Machine-learning estimates, not calculations

Compound & Case & Method & Remark & Transition level above valence band (-3/-4) [eV] \\
\hline
hafnon (HfSiO4) & Ta_Hf substitutional defect paired with a vacant O site at nearest-neighbour distance & estimated HSE06 & shallow levels aren't counted & 7.03 \\